Machine-learning estimates, not calculations

formula	space group	case	method	remark	result
bulk hexagonal BN	-	nearest-neighbor pair of a Mn_i interstitial and Be on the B site	ML-HSE06	-	binding energy in the neutral charge state 5.21 eV
β-Ga2O3	-	Si substituting for O and the Zr-on-Ga substitution on neighbouring sites	ML-predicted HSE06	-	stabilization energy of the pair in Si_O(+4) + Zr_Ga(+1) → Si_O–Zr_Ga(+5) -1.5 eV
rhombohedral LaAlO3	-	arsenic substituting for aluminum next to iron at a lanthanum site	estimated HSE06	shallow levels aren't counted	charge transition level (-1/-3) below the conduction band minimum 0.53 eV
diamond cubic Si	Fd-3m	silver at a silicon site paired with substitutional gold on the silicon sublattice	surrogate HSE06	-	defect-pair binding energy for Ag_Si(0) + Au_Si(-1) → Ag_Si–Au_Si(-1) 1.71 eV